Predictions of a model fitted to DFT (not first-principles results).

We ran ML-r2SCAN+rVV10 on C₄H₈Br₃TeO₂ (space group P-1) and found that its B_0 is 12.6 GPa. We ran ML-r2SCAN on a neutral missing C atom in Ti₃GeC (space group I4/mcm) (C-rich growth conditions) and found that its formation energy E_f is 2.72 eV. We ran ML-r2SCAN on Al₂Au₇Ag₃ (space group P-1) and found that its enthalpy of formation is -0.15 eV/atom. We ran ML-r2SCAN+rVV10 on Ge4SbTe5 (space group Immm) and found that its B_0 is 53 GPa. When amorphous La₂O₃-doped Ta₂O₅ (18 mol% La₂O₃) is calculated with ML-r2SCAN (remark: a learned potential made the glass), the estimated E_g including tail states is 3.69 eV. When Lu5Fe6Si10Rh4 (space group Pbcm) is calculated with ML-r2SCAN, the estimated electronic band gap is 0.00 eV. We ran ML-r2SCAN+rVV10 on Sr₂Sn(100) covered by NiS(10-11) (remark: this method failed a lab check) and found that its ideal work of separation (W_sep) is 1.79 J/m^2. We ran ML-r2SCAN on SrPd4Ga6 (space group P-6m2) and found that its B_0 is 107 GPa. When amorphous Ge37Nb28Ta18Hf17 oxide is calculated with ML-r2SCAN with HSE06's shift (remark: a learned potential made the glass; this method failed a lab check), the estimated Tauc gap energy E_T is 4.59 eV. We ran ML-r2SCAN+rVV10 on bilayer BiBr2 (remark: this method failed a lab check) and found that its work of adhesion (W_ad) is 0.189 J/m^2. When TaAlCa₂O₆ (space group R3) is calculated with ML-r2SCAN, the ε_elec from r2SCAN is 3.92. We ran ML-r2SCAN on Ti₂Zr₂Si₃Ge (space group C2/m) and found that its enthalpy of formation is -0.82 eV/atom. We ran ML-r2SCAN, quasi-harmonic to first order on MnCo₂Sb (space group P4/mmm) and found that its mean linear thermal expansion coefficient at 300 K from r2SCAN is 12.2 ppm/°C. When Be₄Pt₅Mg (space group P4/mmm) is calculated with ML-r2SCAN, the modulus of rigidity (G) is 100 GPa. When In₄Rh₅Mg₂ (space group Fmmm) is calculated with ML-r2SCAN, the B_0 is 125 GPa. When the baddeleyite-structured HfO₂(111)–Co(0001) interface is calculated with ML-r2SCAN+rVV10 with HSE06 band edges, the Schottky barrier Φ_n is 1.90 eV. When LiKGeSe₂ (space group C2/m) is calculated with ML-r2SCAN+rVV10, the hole effective mass is 1.73 m₀. We ran ML-HSE06 on the Mg₄BaO₅(101) surface (space group C2/m) (from the bulk band edges) and found that its VBM depth below vacuum is 4.86 eV. When Ga and Y on each other's sites in Y8AlGa7Te3Se21 (space group P-1) (charge: 0) is calculated with ML-r2SCAN+rVV10, the close anti-site pair energy is 1.49 eV. When Bi₂SiO₅(110)/AlN(0001)A is calculated with ML-r2SCAN+rVV10 with HSE06 band edges, the VBM of Bi₂SiO₅ relative to AlN is -0.43 eV. When InP(110) covered by MoO₃(100) is calculated with ML-r2SCAN+rVV10 (remark: this method failed a lab check), the ideal work of separation (W_sep) is 0.45 J/m^2. We ran an ML model of a dielectric-dependent hybrid with spin–orbit coupling on the CaZrO₃–LaAl₀.₇₅In₀.₂₅O₃ heterointerface grown on PbHf₀.₇₅Sn₀.₂₅O₃(001) (remark: this method failed a lab check) and found that its VBM of CaZrO₃ relative to LaAl₀.₇₅In₀.₂₅O₃ is -0.41 eV. We ran ML-r2SCAN+rVV10 on Pd(111) on K-ended KMgF3(001) (cubic perovskite structure) (remark: this method failed a lab check) and found that its separation work is 0.42 J/m^2. We ran ML-r2SCAN+rVV10 on Zn(0001) on HfO2(100) (polar orthorhombic hafnia structure) (remark: this method failed a lab check) and found that its separation work is 0.53 J/m^2.